# Surrogate-model predictions for possibly hypothetical materials

| Compound | Space group | Case | Functional | Result |
|---|---|---|---|---|
| V6MoRu | P2/m | (101) surface | ML-r2SCAN | work function 3.93 eV |
| AcAgSe2 | P42mc | temperature: 300 | ML-r2SCAN+rVV10 | mean lattice thermal conductivity with one isotope of each element at 300 K by the Boltzmann equation in r2SCAN 0.83 W/(m K) |